At the ML-r2SCAN level, Cr₂AlB₂ MAB phase shows an electronic DOS at the Fermi energy of 0.357 per eV per atom. At the ML-r2SCAN level, Zr₃Ru₄ (I4/mmm) shows an electronic DOS at the Fermi energy of 0.431 per eV per atom. According to ML-r2SCAN, Sc₂Zn₃Pt₉Au₆ (I4₁/amd) has an electronic DOS at the Fermi energy of 0.364 per eV per atom. At the ML-r2SCAN level, ZrCuGa (Imma) shows an electronic DOS at the Fermi energy of 0.491 per eV per atom. According to ML-r2SCAN, NbPt5Al4 (Pmmm) has an electronic DOS at the Fermi energy of 0.395 per eV per atom. At the ML-r2SCAN level, Ti₂Fe₁₀Ni₄SbPd (P4mm) shows an electronic DOS at the Fermi energy of 0.679 per eV per atom. According to ML-r²SCAN+rVV10, Sr₄Np₂N (I4/mmm) has an electronic DOS at the Fermi energy of 0.545 per eV per atom. According to ML-r2SCAN, CrNi3Pt4 (I4/mmm) has an electronic DOS at the Fermi energy of 1.08 per eV per atom. According to ML-r2SCAN, Cd₅Ti₃N₈ (R3̄m) has an electronic DOS at the Fermi energy of 0.285 per eV per atom. According to ML-r²SCAN+rVV10, Zn₂₈GaSi₈Te₁₁Se₁₄ (P2/m) has an electronic DOS at the Fermi energy of 0.074 per eV per atom. At the ML-r2SCAN level, Y₂Ni₃Si₅ (Ibam) shows an electronic DOS at the Fermi energy of 0.245 per eV per atom. According to ML-r2SCAN, Zn₈PPd₈AuSe₂ (P2₁/c) has an electronic DOS at the Fermi energy of 0.266 per eV per atom. According to ML-r2SCAN, MnNi14Al (P4/mmm) has an electronic DOS at the Fermi energy of 1.08 per eV per atom. At the ML-r2SCAN level, Sc₂Ga₁₄Ge₆Bi (P4/mbm) shows an electronic DOS at the Fermi energy of 0.339 per eV per atom. At the ML-r2SCAN level, ZrCo₃Si₂ (P6/mmm) shows an electronic DOS at the Fermi energy of 0.422 per eV per atom. At the ML-r2SCAN level, Sc₁₂Si₃GePd₁₆ (P3m1) shows an electronic DOS at the Fermi energy of 0.432 per eV per atom. At the ML-r2SCAN level, ZrNiAl₂ (Cmcm) shows an electronic DOS at the Fermi energy of 0.375 per eV per atom. According to ML-r2SCAN, Ti2V2In2Co3Ni3 (P6/mmm) has an electronic DOS at the Fermi energy of 0.610 per eV per atom. According to ML-r2SCAN, RuPtCuSi (F-43m) has an electronic DOS at the Fermi energy of 0.338 per eV per atom. According to ML-r2SCAN, LaPdSi₃ (P2/m) has an electronic DOS at the Fermi energy of 0.276 per eV per atom. According to ML-r2SCAN, Sn₃IrHg₃ (P6₃/mmc) has an electronic DOS at the Fermi energy of 0.359 per eV per atom. According to ML-r²SCAN+rVV10, LiPdIn2 (Fm-3m) has an electronic DOS at the Fermi energy of 0.230 per eV per atom. According to ML-r2SCAN, Hf₂TaRh₅ (Pbam) has an electronic DOS at the Fermi energy of 0.338 per eV per atom. At the ML-r²SCAN+U level, BaNdMn₂O₅ (P4/mmm) shows an electronic DOS at the Fermi energy of 0.0688 per eV per atom. According to ML-r2SCAN, NbGdNiRu (Pmmm) has an electronic DOS at the Fermi energy of 0.562 per eV per atom. According to ML-r2SCAN, Ga₄Sb₇Se₈S₄ (C2/m) has an electronic DOS at the Fermi energy of 0.128 per eV per atom. At the ML-r2SCAN level, Ba₃Ca₁₂Pr₄Ge₁₀Te₃Rh₁₂ (P4̄m2) shows an electronic DOS at the Fermi energy of 0.379 per eV per atom. According to ML-r2SCAN, Hf₂Zr₄Pb₃C₄ (P6̄m2) has an electronic DOS at the Fermi energy of 0.299 per eV per atom. According to ML-r2SCAN, Hf₂Pt₃Al₉ (C2/c) has an electronic DOS at the Fermi energy of 0.273 per eV per atom. According to ML-r²SCAN+rVV10, BaAu₂AgSb (P2₁/m) has an electronic DOS at the Fermi energy of 0.286 per eV per atom. At the ML-r2SCAN level, HfAuB₂ (Pnma) shows an electronic DOS at the Fermi energy of 0.249 per eV per atom. According to ML-r2SCAN, Ta₄Ir₅In (Pmmm) has an electronic DOS at the Fermi energy of 0.670 per eV per atom.